Formula & Space group & Method & Result \\
\hline
MoNiGe & C2/m, #12 & ML-r²SCAN & bulk elastic modulus 219 GPa \\
RaSb2Cl12 & P1 & ML-r²SCAN+rVV10 & conduction-band effective mass 1.16 m_0 \\